{"compound": "Ti₃ZrMg₄La₈O₂₄", "space_group": "C2/c", "method": "ML-r2SCAN", "low-frequency dielectric constant": 43}
{"compound": "Ca₂TeF₂", "space_group": "I4/mmm", "method": "ML-r²SCAN and r²SCAN+rVV10", "low-frequency dielectric constant": 13}
{"compound": "Zn₂YP₃S₁₁", "space_group": "Cmmm", "method": "ML-HSE06", "low-frequency dielectric constant": 8}
{"compound": "IrCdSr₂O₆", "space_group": "P2₁/c", "method": "ML-r²SCAN and HSE06", "low-frequency dielectric constant": 18}